KTlIn2TeSe3 (space group #5), temperature: 300
functional: ML-r2SCAN+rVV10
Tr(κL)/3 of the isotopically pure material at 300 K (BTE, r2SCAN functional): 0.48 W m⁻¹ K⁻¹

CuMg2AlS4 (space group #8)
functional: ML-r2SCAN
Tr(κL)/3 of the isotopically pure material at 300 K (BTE, r2SCAN functional): 4.7 W m⁻¹ K⁻¹

BiGa2InO6 (space group #146), at 300 K
functional: ML-r2SCAN+U
isotopically pure lattice thermal conductivity: 3.6 W m⁻¹ K⁻¹

CaY2Te4 (space group Pnma), temperature: 300
functional: ML-r2SCAN+rVV10
Tr(κL)/3 of the isotopically pure material at 300 K (BTE, r2SCAN functional): 1.73 W m⁻¹ K⁻¹